# ML estimates for possibly hypothetical materials (not calculations)

ML-PBEsol gives orthorhombic MgTaPtSe (space group Immm, #71) an electrical resistivity at 300 K of 34.2 μΩ-cm.
ML-r2SCAN+U predicts that a (001)-oriented monoclinic LiDyNiWO₆ surface (space group P2₁, #4) (from the bulk band edges) (remark: 4f levels left out) has a valence band maximum below the vacuum level of 5.88 eV.
ML-r2SCAN+rVV10 with HSE06 band edges gives Pbca HfO2(001) on Ia-3 La2O3(110) a valence band offset of the film with respect to the substrate of -1.07 eV.
ML-HSE06 gives La6Zr2O5S8 (space group P21/m) an optical dielectric constant of 5.77.
ML-r2SCAN gives orthorhombic WFeAl₂Si₂ (space group Pmma, #51) a G of 133 GPa.
ML-r2SCAN gives LaYAu2 (space group Amm2) a bulk modulus of 78 GPa.
ML-r2SCAN predicts that tetragonal Sr₂SnTaO₆ (space group I4/mmm, #139) has an unscreened plasma frequency of 3.01 eV.
ML-r2SCAN on a learned potential's paths gives B migration by the vacancy mechanism in Mg2Co5GeB2 (space group P4/mbm) (path: the easiest) an activation barrier for hopping of 2.65 eV.
ML-r2SCAN gives monoclinic Ag₂NO₃F (space group C2/c, #15) an optical dielectric constant of 3.66.
ML-HSE06 predicts that trigonal KNa₃Li₄(O₂)₄ (space group P3̄m1, #164) has an optical dielectric constant of 2.50.
ML-r2SCAN predicts that Ti₃Ni deposited on a-Al₂O₃ (remark: a learned potential made the glass; this method failed a lab check) has an effective work function of the metal on the dielectric of 3.73 eV.
ML-r2SCAN with HSE06 band edges gives AlGaN₂(101̄0) covered by ScNiSi (remark: this method failed a lab check) an n-SBH of 1.93 eV.
ML-r2SCAN predicts that a (105)-oriented orthorhombic Zr₅TaRu₆ surface (space group Immm, #71) has a surface energy of 2.28 J/m².
ML-r2SCAN gives a neutral Pd vacancy (V_Pd) in orthorhombic Pd₂Sb (space group Pnma, #62) (Pd-rich regime) an E_form of 0.49 eV.
ML-r2SCAN predicts that TaAl3V12InFe3 (space group R-3m) has a formation energy per atom of -0.10 eV atom⁻¹.
ML-r2SCAN+U predicts that trigonal Sc₂MoO₆ (space group P321, #150) has an effective hole mass of 5.8 m_0.